Surrogate-model predictions

Formula, Symmetry, Case, Theory, Result
SiC, P63mc, "vacancy-assisted S on Si sites (with V_Si) with charge -1, 4H", ML-estimated r2SCAN, activation energy for migration 4.87 eV
ZrO2, P42/nmc, "Ge atom at an interstitial site with charge 0, tetragonal", surrogate r2SCAN, diffusion barrier 1.27 eV